The following values are all machine-learning estimates of the named functional's results, rather than calculations or measurements. Some random noise has been added.

The defect binding energy (pair and separate parts all uncharged, positive means bound) for a single La atom replacing Mo next to Bi substituting for S in monolayer MoS2, according to ML-HSE06, is 0.3 eV.
With the ML-HSE06 functional, the neutral-pair binding energy (positive when the pair is more stable than its separate neutral parts) for a single Sr atom replacing Be next to vanadium substituting for Be in wurtzite BeO works out to 0.70 eV.
System: the nearest-neighbour configuration of interstitial Pt and a single C atom replacing O in SiO2 (P3221) (remark: all defects neutral); functional: ML-HSE06; defect-pair binding energy: about 5.5 eV.
For the defect binding energy (pair and separate parts all uncharged, positive means bound) of the Re_Hf substitutional defect adjacent to the Cd-on-Hf substitution in Hf0.5Zr0.5O2 in hafnia's polar orthorhombic form, with Hf and Zr in alternate (001) planes, ML-HSE06 yields about 2.0 eV.
For a system consisting of a single Br atom replacing C and the Cl-on-C substitution side by side in C (Fd-3m), the ML-HSE06 binding energy (separated minus paired, all defects neutral) is 2.73 eV.
For rutile TiO2 containing an interstitial Zr atom and the O interstitial as nearest neighbours, the ML-HSE06 pair binding energy (neutral charge states, negative if unbound) is 2.7 eV.
Q: What is the ML-HSE06 pair stabilization energy (energy saved by combining two neutral defects into a neutral complex) for a defect pair in bixbyite Sc2O3 with Ta at an interstitial site next to substitutional Mn on the Sc site? A: about 3.71 eV.
The entry for the Ce vacancy next to a single Cl atom replacing O in fluorite CeO2 (remark: all defects neutral) records the ML-HSE06 pairwise binding energy as 3.2 eV.
Our ML-HSE06 estimate of the neutral binding energy (referenced to the two isolated neutral defects, positive if pairing is favoured) for a complex of the Sb_S substitutional defect and a single H interstitial at nearest-neighbour separation in MoS2 (P63/mmc) is 1.0 eV.
Here the defect-pair binding energy (all species neutral, positive for attraction) for a single Cd atom replacing W adjacent to an adsorbed Mn atom in monolayer WS2 is given by ML-HSE06 as about 2.8 eV.
We report the ML-HSE06 pair binding energy (neutral charge states, negative if unbound) for a complex of the Sc monovacancy and one Cr atom in place of a host Sc atom at nearest-neighbour separation in bixbyite Sc2O3 as about 2.39 eV.
